Rough figures, taken from calculations and perturbed at random

{"formula": "monoclinic hafnium(IV) oxide", "sg": "#14", "case": "Sn_{Hf}–V_{Hf} complex", "xc": "approximate DFT-HSE06", "remark": "the host may rearrange around Sn_Hf–v_Hf(-1); Sn_Hf–v_Hf can rearrange into a lower defect; the host may rearrange around v_Hf(-1)", "binding energy ((Sn_{Hf}-V_{Hf})^- formed from Sn_{Hf}^0 + V_{Hf}^-, > 0 is attractive) [eV]": 0.21}
{"formula": "alpha-aluminum(III) oxide", "case": "C_{O}–N_{O} complex", "xc": "approximate DFT-HSE06", "remark": "C_O–N_O(+5) may not be converged; C_O(+4) may not be converged", "binding energy ((C_{O}-N_{O})^5+ formed from C_{O}^4+ + N_{O}^+, > 0 is attractive) [eV]": 3.18}
{"formula": "beta-trisilicon tetranitride", "case": "Al_{Si}–B_{Si} complex", "xc": "approximate DFT-HSE06", "binding energy ((Al_{Si}-B_{Si})^2- formed from Al_{Si}^- + B_{Si}^-, > 0 is attractive) [eV]": -0.59}
{"formula": "indium gallium zinc oxide", "sg": "#10", "case": "V_{Zn}–V_{Zn} complex, an ordered alloy", "xc": "approximate DFT-HSE06", "remark": "v_Zn–v_Zn can rearrange into a lower defect; the host may rearrange around v_Zn(+1); a lower state of v_Zn(+1) may be missing", "binding energy ((V_{Zn}-V_{Zn})^- formed from V_{Zn}^2- + V_{Zn}^+, > 0 is attractive) [eV]": 1.41}